{"compound": "Pt(001) on Si2N2O(110) (sinoite structure)", "method": "ML-r²SCAN+rVV10 with HSE06 band edges", "electron barrier [eV]": 4.62}
{"compound": "largely disordered PdY electrode on a-Al2O3", "method": "ML-r2SCAN meta-GGA", "remark": "a learned potential made the glass", "unrelaxed work of separation [J/m²]": 3.71}
{"compound": "Ca5Ge2N6", "space_group": "C2/c", "system": "(11-2) surface", "method": "ML-r2SCAN meta-GGA", "ionization energy [eV]": 3.36}
{"compound": "KNa3Mg2In2F14", "space_group": "R3", "method": "ML-HSE06 hybrid DFT", "estimated band gap [eV]": 7.47}
{"compound": "Rb16CaI13Br5", "space_group": "Pm", "method": "ML-r²SCAN+rVV10", "mean electron effective mass [m_e]": 0.38}
{"compound": "amorphous Ge87Zn9B4 oxide", "method": "ML-r2SCAN meta-GGA", "remark": "a learned potential made the glass", "static dielectric constant": 6.21}
{"compound": "MgS0.4375Te0.5625/Al0.375Ga0.625As0.4375Sb0.5625 heterojunction, strained to InAs (001)", "method": "ML-HSE06+SOC", "remark": "this method failed a lab check", "electron barrier from the first layer into the second [eV]": -0.55}
{"compound": "Zr3NbMn4Si8", "space_group": "Pm", "method": "ML-r2SCAN meta-GGA", "shear modulus [GPa]": 102}
{"compound": "Pt in the Ti matrix (T = 550 K)", "method": "ML-r2SCAN meta-GGA", "free energy of segregation to grain boundaries [eV]": -0.43}
{"compound": "Cu2RuO4", "space_group": "Pnma", "system": "(100) surface, from the bulk band edges", "method": "ML-r2SCAN meta-GGA", "ionization energy [eV]": 5.27}
{"compound": "Tl3Cu3Rh2Cl6F9", "space_group": "P-1", "method": "ML-r²SCANh", "static dielectric constant": 11.0}
{"compound": "Zn2CdSe3", "space_group": "Cc", "method": "ML-HSE06+SOC", "mean electron effective mass [m_e]": 0.134}